{"compound": "Mn2FeAs", "space_group": "Pmmm", "method": "ML-r²SCAN+rVV10", "elastic constant (C66) [GPa]": 77.6}
{"compound": "SrAu2Ge2", "space_group": "P4/nmm, #129", "method": "ML-DFT-r2SCAN", "elastic constant (C66) [GPa]": 21.5}
{"compound": "Ca2Ni3GeAs4", "space_group": "P-4m2, #115", "method": "ML-DFT-r2SCAN", "elastic constant (C66) [GPa]": 32.2}
{"compound": "Y2TiRh3", "space_group": "Cmmm, #65", "method": "ML-DFT-r2SCAN", "elastic constant (C66) [GPa]": 23.5}